NaMnCdSnPo<sub>4</sub> [I-4, no. 82] by ML-HSE06+D3 -> ΔH<sub>f</sub> -0.28 eV per atom
Ni<sub>2</sub>Si/AlGaAs<sub>2</sub>(001) Schottky contact by ML-r²SCAN -> γ<sub>int</sub> 1.53 J/m²
(310)-oriented Li<sub>2</sub>Cd<sub>3</sub>O<sub>4</sub> surface [C2/m, no. 12], from the bulk band edges by ML-HSE06 -> valence band maximum below the vacuum level 5.51 eV
Ba<sub>2</sub>Cu<sub>2</sub>Br<sub>9</sub> [Pnma, no. 62], neutral Cu monovacancy (V<sub>Cu</sub>), Cu-rich by ML-r²SCAN -> defect formation enthalpy ΔH<sub>f</sub> 1.79 eV
a-Ge<sub>0.6</sub>Al<sub>0.4</sub>O<sub>1.8</sub>/4H-SiC gate stack by ML-r2SCAN with hybrid band edges (remark: a learned potential made the glass; this method failed a lab check) -> ΔE<sub>c</sub> (Ge<sub>0.6</sub>Al<sub>0.4</sub>O<sub>1.8</sub> minus 4H-SiC) 0.22 eV
CsAg<sub>4</sub>P<sub>2</sub> [R-3m, no. 166] by ML-r²SCAN -> B<sub>0</sub> 46.9 GPa
PdZn/CdS(0001) Schottky contact by ML-r²SCAN -> γ<sub>int</sub> 0.83 J/m²
CaMoO<sub>4</sub>(001)–Pt<sub>3</sub>Sn(111) interface by ML-r2SCAN+rVV10 with HSE06 band edges -> n-type SBH 0.94 eV